compound; symmetry; functional; plasma frequency [eV]
Co6NiAs; P-6m2; ML-r2SCAN meta-GGA; 4.30
K2Pd2NdSe4; C2/m; ML-r2SCAN+rVV10; 1.89
SiHfNi2Al4; P-31m; ML-r2SCAN meta-GGA; 4.28
In3CuNi6Se2S9; P-3m1; ML-r2SCAN meta-GGA; 1.11
CaMg6Al5Ag16Ir; Cmmm; ML-r2SCAN meta-GGA; 5.20
Cu6Mn5Si; P-4m2; ML-r2SCAN meta-GGA; 3.20
ScLa2AlN; P4/mmm; ML-r2SCAN+rVV10; 3.15
Pd3CuH2; Cmmm; ML-r2SCAN meta-GGA; 5.32
Co5Ir3; C2/c; ML-r2SCAN meta-GGA; 4.33
Ca2Cu5Ga5; Pmmm; ML-r2SCAN meta-GGA; 5.63
SrIr3Sn; R3m; ML-r2SCAN meta-GGA; 3.00
LaGe3; Cmcm; ML-r2SCAN+rVV10; 4.69
GdCu4B; P6/mmm; ML-r2SCAN meta-GGA; 4.59
Fe2CoRu; Cmcm; ML-r2SCAN meta-GGA; 3.51
Ca2ZnFeCu11Au11; I4mm; ML-r2SCAN meta-GGA; 4.43
Sr2PtSn3; Cm; ML-r2SCAN meta-GGA; 2.89
AgTi2S4; Fd-3m; ML-r2SCAN meta-GGA; 1.90
Ta4FeC; P4/mcc; ML-r2SCAN meta-GGA; 2.06
Mo3W13; Amm2; ML-r2SCAN meta-GGA; 7.06
SnBi3W6; P21/m; ML-r2SCAN meta-GGA; 2.86
YCoRh; Imma; ML-r2SCAN meta-GGA; 3.48
Mg3RhIn3; P63/mmc; ML-r2SCAN meta-GGA; 4.99
ZrGa3; P-6m2; ML-r2SCAN meta-GGA; 5.16
PdCu4Ge; C2/m; ML-r2SCAN meta-GGA; 6.41